* monolayer MoSi2N4 on Fe(100): ML-r²SCAN+rVV10 with HSE06 band edges (remark: this method failed a lab check) electron barrier height -0.09 eV
* ZrSiS/1L-phosphorene contact: ML-r²SCAN+rVV10 with HSE06 band edges (remark: this method failed a lab check) electron barrier height 0.85 eV
* Tl(0001)/1L-Bi2Se3 contact: ML-r²SCAN+rVV10 with HSE06 band edges (remark: this method failed a lab check) electron barrier height -0.89 eV
* monolayer ZrNCl on Pb(111): ML-r²SCAN+rVV10 with HSE06 band edges (remark: this method failed a lab check) electron barrier height 0.14 eV
* Sb(01-12)/1L-PtS2 contact: ML-r²SCAN+rVV10 with HSE06 band edges (remark: this method failed a lab check) electron barrier height 0.62 eV
* Bi(01-12)/1L-HfSe2 contact: ML-r²SCAN+rVV10 with HSE06 band edges (remark: this method failed a lab check) electron barrier height 0.22 eV
* HfSiS/1L-MoSSe (Se side down) contact: ML-r²SCAN+rVV10 with HSE06 band edges (remark: this method failed a lab check) electron barrier height 1.17 eV
* VSe2/1L-PbI2 contact: ML-r²SCAN+rVV10 with HSE06 band edges (remark: this method failed a lab check) electron barrier height 0.95 eV
* Pd(111)/1L-InSe contact: ML-r²SCAN+rVV10 with HSE06 band edges (remark: this method failed a lab check) electron barrier height 0.65 eV
* monolayer ZrS2 on VN(100): ML-r²SCAN+rVV10 with HSE06 band edges (remark: this method failed a lab check) electron barrier height 0.31 eV
* Ru(0001)/1L-WSe2 contact: ML-r²SCAN+rVV10 with HSE06 band edges (remark: this method failed a lab check) electron barrier height 0.84 eV
* ZrTe2/1L-α-In2Se3 (tetrahedral In down) contact: ML-r²SCAN+rVV10 with HSE06 band edges (remark: this method failed a lab check) electron barrier height 1.02 eV
* Al(111)/1L-WSSe (Se side down) contact: ML-r²SCAN+rVV10 with HSE06 band edges (remark: this method failed a lab check) electron barrier height 0.87 eV
* Al(100)/1L-BiOBr contact: ML-r²SCAN+rVV10 with HSE06 band edges (remark: this method failed a lab check) electron barrier height -0.30 eV
* monolayer MoSSe (Se side down) on Ru(0001): ML-r²SCAN+rVV10 with HSE06 band edges (remark: this method failed a lab check) electron barrier height 0.93 eV
* Ti(0001)/1L-Bi2Te3 contact: ML-r²SCAN+rVV10 with HSE06 band edges (remark: this method failed a lab check) electron barrier height -0.61 eV